Surrogate-model predictions

{"compound": "Pt2Ge(11-21) [P-62m]/CuSe2(010) [Pnnm]", "method": "ML-predicted r2SCAN+rVV10", "work of separation [J/m²]": 1.28}
{"compound": "YB12(110) [Fm-3m]/CdTe(110) [F-43m]", "method": "ML-predicted r2SCAN+rVV10", "remark": "this method failed a lab check: work of separation", "work of separation [J/m²]": 1.15}
{"compound": "Fm-3m LuS(100) on Pm-3m HoTl(111)", "method": "ML-predicted r2SCAN+rVV10", "work of separation [J/m²]": 1.36}
{"compound": "NiSi2(111) [Fm-3m]/Ta2GaC(0001) [P6_3/mmc]", "method": "ML-predicted r2SCAN+rVV10", "work of separation [J/m²]": 3.95}